# ML estimates for materials that may not exist (not simulated directly)

Calculations on Ca2Cu2O2Se2Zn [I4/mmm, #139] with ML-r2SCAN shifted to the HSE06 gap yield a birefringence at a wavelength of 589 nm of 0.060.
Calculations on strontium zinc tungsten nitride (Sr2ZnWN4) [Pmn21, #31] with ML-r2SCAN shifted to the HSE06 gap yield a birefringence at a wavelength of 589 nm of 0.109.